{"formula": "BeIn6Si2As4Se6", "sg": "C2", "case": "at 300 K", "xc": "ML-r2SCAN+rVV10", "phonon thermal conductivity of the isotopically pure crystal [W/(m·K)]": 5.1}
{"formula": "Li2CoO2", "sg": "No. 164", "case": "at 300 K", "xc": "ML-r2SCAN+U", "phonon thermal conductivity of the isotopically pure crystal [W/(m·K)]": 10.0}